Estimated by a model fitted to DFT

With ML-HSE06, we obtain for a Cl–Cd defect pair (ClN–CdAl) in aluminum nitride (remark: shallow levels aren't counted) a (1-/1+) transition level above the valence band of 5.19 eV.

With surrogate HSE06, we obtain for Al on Ga's site next to interstitial K in β-Ga2O3 (space group C2/m) an association energy (neutral pair from neutral constituents, positive if bound) of 0.07 eV.

With ML-predicted HSE06, we obtain for a Cr–Ta defect pair ($\mathrm{Cr_{i}}$–$\mathrm{Ta_{Hf}}$) in m-hafnia an association energy (E$_{F}$ at the CBM, positive if bound) of 0.2 eV.

With surrogate HSE06, we obtain for As on Ga's site next to Hf on In's site in InGaZnO4 (space group P2/m) (an ordered alloy) an association energy (($\mathrm{As_{Ga}}$-$\mathrm{Hf_{In}}$)$^{3+}$ formed from $\mathrm{As_{Ga}}^{2+}$ + $\mathrm{Hf_{In}}^{1+}$, positive if bound) of -0.41 eV.